Estimates, from a fitted model

compound | ML-estimated Debye temperature [K]
P2₁/m PS₃ = 200
Nd2Ir2S7 = 310
H2Si2Y = 490
KLa2ReO6 = 340
GaGe₃Nb₂ = 450
Ca₃In₀.₁Fe₁.₉Si₃O₁₂ = 710
In₂Sn = 130
BaRu2P2 = 320
PPtSr = 260
Cl₂Eu₂GeO₃ = 270
P-62m Bi₂Pd₆V = 190
CeCoIn₁.₅Al₃.₅ = 340
CrNi = 520
Sr₂CuW₀.₁₉Te₀.₈₁O₆ = 400
Al₄GaSe₈ = 260
Ti₃Al₀.₄Ga₀.₆ = 460
Mn2.15P0.5Ir4.5B2 = 330
LaIr₃.₇₅Ni₁.₂₅ = 280
LaOZr₃ = 260
CuSnZr = 330
Ni₀.₈₉Fe₀.₁₁ = 460
AsB₄Ru₃Te = 430
P-62m RhGdSi = 290
LuMn₄Tl = 270
Mg3Pr3Ir2 = 200
Fm-3m LaSnPt2 = 210
Co₇Er₄Ge₆ = 370
Fe2GeO = 340
In₄La₃Sc₇ = 240
Ta₂V₁.₄Si₂.₆ = 470
Pr4Ga16Co3 = 360
Sr₂CuTe₀.₉₂W₀.₀₈O₆ = 390